* InGaAs (81.25% In)/MgSTe (12.5% Te) heterojunction on a (001) MgS substrate: ML-HSE06 with spin–orbit coupling (remark: this method failed a lab check) hole barrier from the first layer into the second 1.75 eV